{"formula": "tetragonal Y4SnTe3", "sg": "P-42m", "case": "(001) facet", "xc": "an ML model of the study of adsorption in HSE06 (starting from r²SCAN's structures)", "CO adsorption energy (HSE06) [eV]": -0.75}